Predictions of a model fitted to DFT

Task: estimate the ML-r2SCAN+U result for the (0 1 0) surface plane of Ti₅Mn₃CaSr₇O₂₄ (space group Cm).
Answer: valence band maximum below the vacuum level 6.31 eV

Task: estimate the ML-DFT-PBEsol result for the (0 1 0) surface plane of GaScS₃ (space group Cc).
Answer: valence band maximum below the vacuum level 6.41 eV

Task: estimate the ML-r2SCAN+rVV10 result for the (001) surface of CsAcSnS3 (space group P21/m).
Answer: valence band maximum below the vacuum level 3.53 eV

Task: estimate the ML-DFT-r2SCAN result for the (0 0 1) surface plane of TaSiO₅ (space group P4/n).
Answer: valence band maximum below the vacuum level 8.28 eV

Q: What does ML-r2SCAN+rVV10 give for the (111) surface of HgAl2GeSb4 (space group I-42m)?
A: The valence band maximum below the vacuum level is 4.85 eV.

Task: estimate the ML-DFT-r2SCAN result for the (1 1 0) surface plane of GaBeSiN₃ (space group Cc).
Answer: valence band maximum below the vacuum level 6.10 eV

Q: What does ML-DFT-r2SCAN give for the (1 1 0) surface plane of Co₂Ti₂GeTe (space group P4̄m2)?
A: The valence band maximum below the vacuum level is 4.09 eV.

Q: What does ML-r2SCAN+U give for the (1 1 0) surface plane of PtCuO₃ (space group Pmn2₁)?
A: The valence band maximum below the vacuum level is 6.42 eV.

Task: estimate the ML-DFT-r2SCAN result for the (1 0 0) surface plane of sodium metagermanate (space group Cmc2₁).
Answer: valence band maximum below the vacuum level 5.06 eV

Q: What does ML-r2SCAN+rVV10 give for the (101̄0) surface plane of LaBTeO₅ (space group P3̄1m)?
A: The valence band maximum below the vacuum level is 6.30 eV.

Q: What does ML-DFT-r2SCAN give for the (1 2 0) surface plane of SnTh₅S₁₂ (space group Pca2₁)?
A: The valence band maximum below the vacuum level is 5.81 eV.

Task: estimate the ML-r2SCAN+rVV10 result for the (1 0 0) surface plane of NaH₂F₃ (space group Pnma).
Answer: valence band maximum below the vacuum level 9.07 eV

Q: What does ML-DFT-r2SCAN give for the (0 2 1) surface plane of orthorhombic lanthanum orthotantalate?
A: The valence band maximum below the vacuum level is 6.18 eV.

Q: What does ML-r2SCAN+rVV10 give for the (1 0 1) surface plane of Cd₂SiTe₄ (space group I4̄2m)?
A: The valence band maximum below the vacuum level is 5.54 eV.

Q: What does ML-DFT-r2SCAN give for the (101̄0) surface plane of Cr₂TlKO₈ (space group P3̄)?
A: The valence band maximum below the vacuum level is 8.21 eV.

Q: What does ML-DFT-r2SCAN give for the (1 1 0) surface plane of Ga₅Pr₃O₁₂ garnet (remark: 4f levels left out)?
A: The valence band maximum below the vacuum level is 5.90 eV.